ML estimates (not simulated directly):

[ML-r2SCAN] h-YInO3 (11-20) surface: estimated surface band gap = 2.40 eV
[ML-r2SCAN+rVV10] K3LiZr2Te6 in C2/m, (40-1) surface: estimated surface band gap = 0.81 eV
[ML-r2SCAN+rVV10] Cu2ZnSnTe2Se2 (100) surface in C2: estimated surface band gap = 0.05 eV
[ML-r2SCAN] La4Dy4PdPtO14 (100) surface in C2/m (remark: 4f levels left out): estimated surface band gap = 1.41 eV
[ML-r2SCAN+rVV10] RbSnI3 (310) surface in Pm-3m: estimated surface band gap = 0.42 eV
[ML-r2SCAN] BaMn2O3 in I41/amd, (101) surface: estimated surface band gap = 1.33 eV
[ML-r2SCAN] Y4V2O11 (010) surface in Pnn2: estimated surface band gap = 2.47 eV
[ML-r2SCAN] Ni2V2O7 (010) surface in Fdd2: estimated surface band gap = 2.24 eV
[ML-r2SCAN] MgNbO3Cl (100) surface in C2/m: estimated surface band gap = 4.09 eV
[ML-r2SCAN+rVV10] Mn3CdSn4Se2S10 (100) surface in P21: estimated surface band gap = 0.93 eV
[ML-r2SCAN] Ga3AlAs4 in P-43m, (100) surface: estimated surface band gap = 1.20 eV
[ML-r2SCAN+U] Li6SrO4 (10-10) surface in P63mc: estimated surface band gap = 2.97 eV
[ML-r2SCAN+U] LaCr(AsO4)2 (20-21) surface in P-3m1: estimated surface band gap = 2.31 eV
[ML-r2SCAN+U] Dy3YRu4O14 (110) surface in Ama2 (remark: 4f levels left out): estimated surface band gap = 0.27 eV
[ML-r2SCAN] InSb(P2O7)2 (011) surface in Pna21: estimated surface band gap = 0.81 eV
[ML-r2SCAN] ScSbO4 (100) surface in I41md: estimated surface band gap = 1.84 eV